| formula | symmetry | functional | gap slope with pressure [meV/GPa] |
|---|---|---|---|
| MgSrO2 | I-42d, No. 122 | ML-r2SCAN | 46 |